Compound	Space group	Case	Method	Remark	(0/-1) CTL above the VBM [eV]
hexagonal perovskite Nb₄Ba₅O₁₅	-	sulfur at the oxygen position (SO)	ML-HSE	further charges may be stable	4.04
CaZn3Ga7Sb3S10	R3m	N on S's site	ML-HSE	further charges may be stable	0.06
B4AsP3	Pmn21	O on As's site	ML-DD-RSH-CAM	further charges may be stable	1.44
cubic KMgF₃ (potassium magnesium fluoride)	Pm3̄m	vacant fluorine site (VF)	ML-DD-RSH-CAM	further charges may be stable	9.34
Sr2VN3	C2/c	interstitial H	ML-DD-RSH-CAM	further charges may be stable	2.59
cubic Cd₃ZnSe₄ (cadmium zinc selenide)	P4̄3m	nickel at the cadmium position (NiCd)	ML-HSE	further charges may be stable	1.66
cubic GeC	F4̄3m	antisite germanium on the carbon sublattice (GeC)	ML-r2SCAN with HSE06 band edges	further charges may be stable	2.59
Ba2InNbO6	Fm-3m	Sc on O's site	ML-HSE	further charges may be stable	3.67
rhombohedral Li₄P₃VSe₁₂	R3	vacant lithium site (Va_Li)	ML-r2SCAN with HSE06 band edges	further charges may be stable	0.47
LiPO3NH3	R3	H on P's site	ML-HSE	further charges may be stable	3.17
monoclinic K₂TeI₆	P2₁/c	interstitial copper (Cuᵢ)	ML-DD-RSH-CAM	further charges may be stable	2.25
MgSiAs2	P-42c	O on As's site	ML-DD-RSH-CAM	further charges may be stable	0.97
cubic ZnBe₃O₄ (zinc beryllium oxide)	P4̄3m	antisite zinc on the oxygen sublattice (ZnO)	ML-HSE	further charges may be stable	5.04
monoclinic NaCrTiO₄ (sodium chromium titanium oxide)	P2₁/c	interstitial hydrogen (Hᵢ)	ML-DD-RSH-CAM	further charges may be stable	4.55
YTaO4	P2/c	O vacancy	ML-HSE	further charges may be stable	5.06
cubic VRuAs (vanadium ruthenium arsenide)	F4̄3m	carbon at the arsenic position (C_As)	ML-r2SCAN with HSE06 band edges	further charges may be stable	0.31
Si2BS5	Pnn2	S vacancy	ML-HSE	further charges may be stable	2.66
monoclinic Zn₂Si₂As₃Sb	C2	vacant arsenic site (VAs)	ML-r2SCAN with HSE06 band edges	further charges may be stable	0.50
trigonal Ca₂Bi₂Se₅ (calcium bismuth selenide)	P3̄m1	beryllium at the calcium position (BeCa)	ML-HSE	further charges may be stable	1.61
monoclinic K₃CeU₂Te₆ (potassium cerium uranium telluride)	C2/m	aluminum at the potassium position (AlK)	ML-r2SCAN with HSE06 band edges	further charges may be stable	1.24
Ge2OSe	R3m	Al on Ge's site	ML-HSE	further charges may be stable	0.57
AtBaVO4	Pnma	O vacancy	ML-HSE	further charges may be stable	2.43
orthorhombic SnMg₂GeN₄	Pmn2₁	gallium at the nitrogen position (GaN)	ML-HSE	further charges may be stable	2.63
cubic Sc₂O₃ (scandium oxide)	Ia3̄	iron at the scandium position (FeSc)	ML-HSE	further charges may be stable	3.28
GeO2	Pbcn	P on O's site	ML-DD-RSH-CAM	further charges may be stable	4.39
Sr3TiSi2O9	P-1	O vacancy	ML-HSE	further charges may be stable	4.97
trigonal Mg₂CdTe₃ (magnesium cadmium telluride)	P3m1	vacant tellurium site (VTe)	ML-r2SCAN with HSE06 band edges	further charges may be stable	2.20
cubic Mn₇ScS₈ (manganese scandium sulfide)	Fm3̄m	vacant scandium site (VSc)	ML-HSE	further charges may be stable	0.20
orthorhombic CaTeO₄	Pbcn	nitrogen at the oxygen position (NO)	ML-HSE	further charges may be stable	2.44
Mg2Si2AsP3	C2	Nb on Si's site	ML-DD-RSH-CAM	further charges may be stable	1.85
rhombohedral Ga₁₅MnAs₁₅Se	R3m	antisite selenium on the manganese sublattice (SeMn)	ML-r2SCAN+rVV10 with HSE06 band edges	further charges may be stable	0.97
cubic La₂Hf₂O₇ (lanthanum hafnium oxide)	Fd3̄m	magnesium at the lanthanum position (MgLa)	ML-DD-RSH-CAM	further charges may be stable	1.70